At the ML-r²SCAN level, a (100)-oriented Si7O surface (P-43m, no. 215) shows a mean in-plane tensile surface stress of 0.94 N/m.

At the ML-r²SCAN level, a (110)-oriented AlY(CO3)2 surface (C2/c, no. 15) shows a mean in-plane tensile surface stress of 1.64 N/m.

At the ML-r²SCAN level, a (20-1)-oriented Zr2Ta2C3 surface (C2/m, no. 12) shows a mean in-plane tensile surface stress of 1.83 N/m.

According to ML-r²SCAN, a (100)-oriented CsCl-type PdIn surface has a mean in-plane tensile surface stress of 0.91 N/m.

At the ML-r²SCAN level, a (001)-oriented Ba3VAg3Sb2O12 surface (P21/m, no. 11) shows a mean in-plane tensile surface stress of -0.02 N/m.

According to ML-r²SCAN, a (110)-oriented PtAu4 surface (C2/m, no. 12) has a mean in-plane tensile surface stress of 1.86 N/m.

At the ML-r2SCAN+rVV10 level, the (101) surface of Hg4TeSeS2 (I-42m) shows a mean in-plane tensile surface stress of 0.17 N/m.

At the ML-r2SCAN+U level, the (01-12) surface of VBO3 (R-3c) shows a mean in-plane tensile surface stress of 0.66 N/m.

At the ML-r²SCAN level, the (11-20) surface of Sr3LaInO6 (R-3c) shows a mean in-plane tensile surface stress of 0.44 N/m.

At the ML-r²SCAN level, a (210)-oriented Ba2MgMoO6 surface (Fm-3m, no. 225) shows a mean in-plane tensile surface stress of 0.09 N/m.

At the ML-r2SCAN+rVV10 level, a (110)-oriented Rb2Au2Nb2N6 surface (C2/m, no. 12) shows a mean in-plane tensile surface stress of 0.27 N/m.

According to ML-r²SCAN, a (110)-oriented RuRhGa2 surface (Fm-3m, no. 225) has a mean in-plane tensile surface stress of 3.61 N/m.